Machine-learning estimates for known or invented materials (not simulated directly).

When rhombohedral SnRu4Hf3 in R-3m is calculated with ML-r2SCAN, the modulus of rigidity (G) is 117 GPa. When AgC5O3NH4S in C2 is calculated with ML-r²SCAN+rVV10, the modulus of rigidity (G) is 8 GPa.